Estimates, from a fitted model

For each compound: ML-estimated thermal conductivity κ [W/(m K)]; ML-estimated formation enthalpy [eV/atom]; ML-estimated θ_D [kelvin]
Na3LaCl6: 1.04 -2.35 236
Al$_2$BaAs$_2$: 3.15 -0.84 295
Ag$_5$CsS$_3$ (#136): 0.231 -0.39 166
P2PdS5.92Se0.08: 6.6 -0.31 201
Pr$_{0.43}$Sb$_{1.57}$O$_3$: 1.49 -2.00 276
CrAs$_2$: 6.4 -0.22 431
NaH$_{0.82}$F$_{0.18}$: 4.54 -0.75 470
MoSrKF$_7$: 1.38 -3.21 281